{"compound": "bcc Na (110) on KHoSe2 (10-14) (R-3m)", "method": "ML-r²SCAN+rVV10 with HSE06 band edges", "remark": "this method failed a lab check; 4f levels left out", "Φ_Bn [eV]": 0.25}
{"compound": "P6/mmm NdGa2(10-12) on C2/m Al2O3(100)", "method": "ML-r²SCAN+rVV10 with HSE06 band edges", "remark": "this method failed a lab check; 4f levels left out", "Φ_Bn [eV]": 1.34}
{"compound": "cubic TaC (100) on monoclinic SrSiO3 (10-1)", "method": "ML-r²SCAN+rVV10 with HSE06 band edges", "remark": "this method failed a lab check", "Φ_Bn [eV]": 1.48}
{"compound": "monoclinic CuAl (001) on cubic GeTe (110)", "method": "ML-r²SCAN+rVV10 with HSE06 band edges", "remark": "this method failed a lab check", "Φ_Bn [eV]": 0.33}
{"compound": "hexagonal NbN (10-10) on rhombohedral Ba3As2O8 (0001)", "method": "ML-r²SCAN+rVV10 with HSE06 band edges", "remark": "this method failed a lab check", "Φ_Bn [eV]": 5.04}
{"compound": "B2 TiRe (110) on cubic KCl (100), coincidence cell 2", "method": "ML-r²SCAN+rVV10 with HSE06 band edges", "remark": "this method failed a lab check", "Φ_Bn [eV]": 1.65}
{"compound": "I-4 Ni3P(110) on I4/mmm BaO2(110), fit 3", "method": "ML-r²SCAN+rVV10 with HSE06 band edges", "remark": "this method failed a lab check", "Φ_Bn [eV]": 1.47}
{"compound": "B2 YAg (111) on antifluorite K2Te (110)", "method": "ML-r²SCAN+rVV10 with HSE06 band edges", "remark": "this method failed a lab check", "Φ_Bn [eV]": 0.43}
{"compound": "TaN (10-11) (P-6m2) on β-Zr2N2S (0001)", "method": "ML-r²SCAN+rVV10 with HSE06 band edges", "remark": "this method failed a lab check", "Φ_Bn [eV]": -0.20}
{"compound": "trigonal Co2AlSi2 (11-20) on rhombohedral CdCl2 (0001)", "method": "ML-r²SCAN+rVV10 with HSE06 band edges", "remark": "this method failed a lab check", "Φ_Bn [eV]": 0.81}
{"compound": "monoclinic CuAl (11-2) on cubic SrS (100)", "method": "ML-r²SCAN+rVV10 with HSE06 band edges", "remark": "this method failed a lab check", "Φ_Bn [eV]": 0.89}
{"compound": "P63/mmc Tc(0001) on F-43m BAs(111)B, fit 2", "method": "ML-r²SCAN+rVV10 with HSE06 band edges", "remark": "this method failed a lab check", "Φ_Bn [eV]": 1.23}
{"compound": "Pm-3m NdCd(110) on Pnma LaBO3(101)", "method": "ML-r²SCAN+rVV10 with HSE06 band edges", "remark": "this method failed a lab check; 4f levels left out", "Φ_Bn [eV]": 1.62}
{"compound": "cubic DyH2 (111) on tetragonal Si3Ge (112) [diamond structure (110)]", "method": "ML-r²SCAN+rVV10 with HSE06 band edges", "remark": "this method failed a lab check; 4f levels left out", "Φ_Bn [eV]": 0.45}
{"compound": "Fm-3m YH2(111) on I41/amd TiO2(101)", "method": "ML-r²SCAN+rVV10 with HSE06 band edges", "remark": "this method failed a lab check", "Φ_Bn [eV]": 0.10}
{"compound": "P63/mmc Co(0001) on Ia-3 In2O3(100), fit 3", "method": "ML-r²SCAN+rVV10 with HSE06 band edges", "remark": "this method failed a lab check", "Φ_Bn [eV]": -0.10}
{"compound": "tetragonal VNi3 (112) on tetragonal Ba2SnO4 (001)", "method": "ML-r²SCAN+rVV10 with HSE06 band edges", "remark": "this method failed a lab check", "Φ_Bn [eV]": 0.57}
{"compound": "P-6m2 MoP(0001) on R-3 In6WO12(0001)", "method": "ML-r²SCAN+rVV10 with HSE06 band edges", "remark": "this method failed a lab check", "Φ_Bn [eV]": 0.10}
{"compound": "hexagonal TaB2 (10-12) on cubic LaN (100)", "method": "ML-r²SCAN+rVV10 with HSE06 band edges", "remark": "this method failed a lab check", "Φ_Bn [eV]": -0.54}
{"compound": "β-Mo2N (101) on cubic KZnF3 (110)", "method": "ML-r²SCAN+rVV10 with HSE06 band edges", "remark": "this method failed a lab check", "Φ_Bn [eV]": 1.76}
{"compound": "trigonal TiTe2 (0001) on rhombohedral AgInO2 (01-12)", "method": "ML-r²SCAN+rVV10 with HSE06 band edges", "remark": "this method failed a lab check", "Φ_Bn [eV]": 0.56}
{"compound": "rock-salt TbAs (100) on rhombohedral SmSI (0001)", "method": "ML-r²SCAN+rVV10 with HSE06 band edges", "remark": "this method failed a lab check; 4f levels left out", "Φ_Bn [eV]": 0.44}
{"compound": "hexagonal TaB2 (10-11) on cubic RbBr (110)", "method": "ML-r²SCAN+rVV10 with HSE06 band edges", "remark": "this method failed a lab check", "Φ_Bn [eV]": 1.97}
{"compound": "pyrite-type PdSb2 (111) on tetragonal Ba4As2O (110)", "method": "ML-r²SCAN+rVV10 with HSE06 band edges", "remark": "this method failed a lab check", "Φ_Bn [eV]": 0.77}